Machine-learning estimates, not calculations

With ML-r2SCAN+rVV10, we obtain for a trigonal SiTe2 (01-11)/cubic Cu (100) junction a work of separation of 1.75 J/m².

Calculations on a cubic CdTe (111)B/cubic SiC2N4 (111) junction with ML-r2SCAN+rVV10 yield a work of separation of 0.84 J/m².

With ML-r2SCAN+rVV10, we obtain for an orthorhombic Nb2C (100)/rhombohedral Ba3Nb2O8 (0001) junction (remark: this method failed a lab check: work of separation) a work of separation of 1.78 J/m².

Calculations on a hexagonal AlN (10-10)/orthorhombic SrCO3 (001) junction with ML-r2SCAN+rVV10 yield a work of separation of 2.11 J/m².

With ML-r2SCAN+rVV10, we obtain for a trigonal Ta2N (10-10)/cubic LaNi2 (100) junction a work of separation of 3.58 J/m².

With ML-r2SCAN+rVV10, we obtain for a cubic TbMg (100)/cubic VN (100) junction a work of separation of 2.69 J/m².

Calculations on a rhombohedral Ni3S2 (21-31)/hexagonal La (0001) junction with ML-r2SCAN+rVV10 yield a work of separation of 2.83 J/m².

Calculations on Fm-3m Pd(100) on R-3m HgIn(01-12) with ML-r2SCAN+rVV10 yield a work of separation of 3.18 J/m².